Estimates, from a fitted model

For each compound: ML-estimated volume per atom [Å³]; ML-estimated Debye temperature [kelvins]; ML-estimated bulk modulus [GPa]; ML-estimated melting point [K]; ML-estimated thermal conductivity [W/(cm K)]
Rb$_4$Mn$_3$Ce$_6$O$_{17}$: 15.3 356 96 1800 0.0241
LiInGe2: 21 248 48.5 720 0.153
YVAsPbS3: 21 256 59 1400 0.0120
monoclinic Tb$_3$SbS$_3$ (#12): 26 258 64 2100 0.0156
CaIn2Se4: 28 200 36.7 1200 0.0115
monoclinic YTcGe$_3$H$_{11}$O (#15): 11.8 291 23.8 580 0.0188
Ba$_4$Bi$_3$S$_8$F: 28 214 42.3 1400 0.0067
tetragonal potassium orthophosphate (#114): 16.3 338 38.0 1300 0.0150